{"compound": "a-Mg₁₂.₈La₁₂.₄Ta₁₂.₄O₆₂.₄", "method": "ML-DFT (r2SCAN)", "remark": "a learned potential made the glass", "energy of formation per atom [eV/atom]": -3.2}
{"compound": "BeAl2O4", "space_group": "Imma", "system": "N on O's site", "method": "an ML model of the study of a defect (r2SCAN, against HSE06's band edges)", "remark": "further charges may be stable", "E_form (mid-gap Fermi level, growth conditions favoring the defect) [eV]": 1.8}
{"compound": "GaAs/In0.25Ga0.75As0.75P0.25 on Ge(001)", "method": "ML-HSE06 + SOC", "remark": "this method failed a lab check", "valence band lineup (GaAs measured from In₀.₂₅Ga₀.₇₅As₀.₇₅P₀.₂₅) [eV]": 0.1}
{"compound": "orthorhombic Ru₆VNb₅", "space_group": "Immm", "method": "ML-DFT (r2SCAN)", "compression modulus [GPa]": 248}
{"compound": "hexagonal CuGd₃GeS₇", "space_group": "P6₃", "system": "300 K", "method": "ML-DFT (r2SCAN)", "lattice thermal conductivity κ_l in the absence of isotopic disorder [W/(m·K)]": 2.1}
{"compound": "monoclinic MgAg₂GeSe₃S", "space_group": "Cm", "method": "ML-G0W0 with spin-orbit coupling", "estimated energy band gap [eV]": 1.5}
{"compound": "Cu4Zn3Ga", "space_group": "P4/mmm", "method": "ML-DFT (r2SCAN)", "compression modulus [GPa]": 134}
{"compound": "RhB3O6", "space_group": "Ibam", "method": "ML-DFT (r2SCAN)", "r2SCAN electronic dielectric constant": 4.0}